Learned estimates of DFT results for real and hypothetical materials.

ML-DFT (r2SCAN) run on amorphous In0.72Hf0.2P0.08 (remark: a learned potential made the glass) finished: static dielectric constant = 21
ML-DFT (r2SCAN) run on amorphous Ga0.48Ge0.26Se0.12S0.14 (remark: a learned potential made the glass) finished: static dielectric constant = 18
ML-DFT (r2SCAN) run on amorphous ZrCaOxNy (Zr:Ca = 80:20, O:N = 68:32) (remark: a learned potential made the glass) finished: static dielectric constant = 24
ML-DFT (r2SCAN) run on amorphous ZrSrOxNy (Zr:Sr = 56:44, O:N = 69:31) (remark: a learned potential made the glass) finished: static dielectric constant = 19
ML-DFT (r2SCAN) run on amorphous La21Se72S7 (remark: a learned potential made the glass) finished: static dielectric constant = 18
ML-DFT (r2SCAN) run on amorphous Hf0.8Nb0.14Zr0.06O2.07 (remark: a learned potential made the glass) finished: static dielectric constant = 20
ML-DFT (r2SCAN) run on amorphous TaAlOxNy (Ta:Al = 86:14, O:N = 86:14) (remark: a learned potential made the glass) finished: static dielectric constant = 19
ML-DFT (r2SCAN) run on amorphous Si–N (67 at.% Si and 33 at.% N, mass density 2.362 g cm⁻³) (remark: a learned potential made the glass) finished: static dielectric constant = 13
ML-DFT (r2SCAN) run on amorphous Ge0.17As0.22Se0.61 (remark: a learned potential made the glass) finished: static dielectric constant = 9
ML-DFT (r2SCAN) run on amorphous Si0.76Hf0.24O2 (remark: a learned potential made the glass) finished: static dielectric constant = 5.7
ML-DFT (r2SCAN) run on amorphous ZrAlBOxNy (Zr:Al:B = 49:35:16, O:N = 95:5) (remark: a learned potential made the glass) finished: static dielectric constant = 15
ML-DFT (r2SCAN) run on amorphous Zr0.69Ti0.2La0.11O1.945 (remark: a learned potential made the glass) finished: static dielectric constant = 25